Estimated by a model fitted to DFT

At the surrogate r2SCAN+rVV10 level, Sr2ZnN2(001) with a VNi3(001) overlayer (remark: this method failed a lab check: work of separation) shows an ideal work of separation of 1.59 J/m2.

According to surrogate r2SCAN+rVV10, P63/mmc Nb2GaC(10-10) on P3121 Te(10-10) (remark: this method failed a lab check: work of separation) has an ideal work of separation of 1.52 J/m2.

At the surrogate r2SCAN+rVV10 level, gallium fluoride (10-14) with a magnesium antimonate (001) overlayer shows an ideal work of separation of 1.81 J/m2.

According to surrogate r2SCAN+rVV10, I41/amd YSi2(101) on Cmcm VB(010) has an ideal work of separation of 3.96 J/m2.

According to surrogate r2SCAN+rVV10, BaCu2O2(100) with a Nb2AlC(0001) overlayer (remark: this method failed a lab check: work of separation) has an ideal work of separation of 2.06 J/m2.

At the surrogate r2SCAN+rVV10 level, aluminum(110) with a ThGe(100) overlayer shows an ideal work of separation of 1.59 J/m2.

According to surrogate r2SCAN+rVV10, a sodium(110)/iridium oxide (100) (rutile structure) stack (remark: this method has passed no lab check, and failed one on pairs that react) has an ideal work of separation of 2.31 J/m2.

At the surrogate r2SCAN+rVV10 level, a ruthenium aluminide (110)/yttrium disilicate (110) (thortveitite structure) stack (remark: this method failed a lab check: a work of adhesion's change between two substrates) shows an ideal work of separation of 1.15 J/m2.

At the surrogate r2SCAN+rVV10 level, AlGaAs2(100) [zincblende (110)] with a LiAlSi(110) overlayer shows an ideal work of separation of 2.01 J/m2.

According to surrogate r2SCAN+rVV10, K2PtS2(011) with a beryllium(0001) overlayer (remark: this method failed a lab check: work of separation) has an ideal work of separation of 0.52 J/m2.

According to surrogate r2SCAN+rVV10, Al(001) on YF3(111) (β-YF3 structure) (remark: this method failed a lab check: a work of adhesion's change between two substrates) has an ideal work of separation of 0.45 J/m2.

At the surrogate r2SCAN+rVV10 level, lanthanum oxyfluoride (100) with a divanadium carbide (110) overlayer (remark: this method failed a lab check: work of separation) shows an ideal work of separation of 1.96 J/m2.

According to surrogate r2SCAN+rVV10, scandium monosilicide (001) with a titanium(0001) overlayer has an ideal work of separation of 3.29 J/m2.

According to surrogate r2SCAN+rVV10, P63/mmc NiSb(10-10) on I4/mcm Ta2Ni(211) has an ideal work of separation of 3.01 J/m2.

At the surrogate r2SCAN+rVV10 level, niobium monoxide (100) with a neodymium monosulfide (100) overlayer shows an ideal work of separation of 2.4 J/m2.

At the surrogate r2SCAN+rVV10 level, P6222 NbSi2(10-10) on Fm-3m Pd(110) shows an ideal work of separation of 5.12 J/m2.

At the surrogate r2SCAN+rVV10 level, P4/nmm LaOBr(001) on F-43m TiCoSb(100) shows an ideal work of separation of 0.88 J/m2.

According to surrogate r2SCAN+rVV10, beryllium selenide (111)A with a platinum ditelluride (0001) overlayer (remark: this method failed a lab check: work of separation) has an ideal work of separation of 0.36 J/m2.

At the surrogate r2SCAN+rVV10 level, Pm-3m FeNi3(111) on Fd-3m Pd13Te3(111) shows an ideal work of separation of 3.17 J/m2.

At the surrogate r2SCAN+rVV10 level, AgYTe2(100) with an YZn(100) overlayer (remark: this method failed a lab check: work of separation) shows an ideal work of separation of 1.79 J/m2.

At the surrogate r2SCAN+rVV10 level, Pm-3m KTaO3(110) on P42/mnm ZnF2(100) shows an ideal work of separation of 1.59 J/m2.

According to surrogate r2SCAN+rVV10, Mn2Au(001) with a titanium trialuminide (112) overlayer has an ideal work of separation of 3.02 J/m2.

At the surrogate r2SCAN+rVV10 level, copper cadmium tin sulfide (001) with a zirconium digermanide (010) overlayer (remark: this method failed a lab check: work of separation) shows an ideal work of separation of 1.79 J/m2.

At the surrogate r2SCAN+rVV10 level, P-62m Pd2Si(0001) on Pmmn Cu3Sn(100) shows an ideal work of separation of 2.54 J/m2.

According to surrogate r2SCAN+rVV10, boron arsenide (110) with a Ga2AsP(100) [zincblende (110)] overlayer has an ideal work of separation of 1.23 J/m2.

According to surrogate r2SCAN+rVV10, dihafnium silicide (001) with a TiIr3(111) overlayer has an ideal work of separation of 5.21 J/m2.

At the surrogate r2SCAN+rVV10 level, P63/mcm Zr5Si3(10-10) on Fd-3m TiW(110) [bcc (110)] shows an ideal work of separation of 4.66 J/m2.

At the surrogate r2SCAN+rVV10 level, Zr3O(0001) with a molybdenum mononitride (11-20) overlayer shows an ideal work of separation of 4.66 J/m2.

According to surrogate r2SCAN+rVV10, P42/mnm SnO2(100) on P42/mnm MgSb2O6(001) has an ideal work of separation of 1.34 J/m2.

At the surrogate r2SCAN+rVV10 level, AgLaOS(001) with a rhodium(100) overlayer (remark: this method failed a lab check: work of separation) shows an ideal work of separation of 1.95 J/m2.

According to surrogate r2SCAN+rVV10, scandium(III) telluride (001) with a strontium fluoride (111) overlayer has an ideal work of separation of 0.57 J/m2.

According to surrogate r2SCAN+rVV10, barium zinc fluoride (010) with a calcium selenide (100) overlayer has an ideal work of separation of 0.75 J/m2.